compound	symmetry	method	remark	result
amorphous Ge52Te6Se42 (at.%)	-	ML-r2SCAN+rVV10	a learned potential made the glass	⟨CN⟩ 3.0
orthorhombic TiTa2Rh5 intermetallic	Pbam, orthorhombic	ML-r2SCAN	-	bulk-to-shear modulus ratio 3.35
tetragonal Cu2Au4Ga intermetallic	I4/mmm, tetragonal	ML-r2SCAN	-	figure of merit ρλ along the optimal transport axis 10.7 ×10⁻¹⁶ Ω m²
Sr3ZrTi2O9	P-3m1	ML-r2SCAN with spin–orbit coupling	-	CB spin splitting 0.0 meV
Ni4ORh	C2/c	ML-r2SCAN	-	650 nm reflectance 63.0 %
tetragonal hafnium gallium titanium arsenide HfGaTi2As2	I4mm, tetragonal	ML-r2SCAN	-	elastic stiffness C11 214 GPa
orthorhombic manganese copper arsenide MnCu3As2	Pmma, orthorhombic	ML-r2SCAN	-	luminous transmittance T_lum for a 10 nm thin film 21.4 %
ZnGa2Cu7Ag10	Pm-3m	ML-r2SCAN	-	450 nm reflectance 57.4 %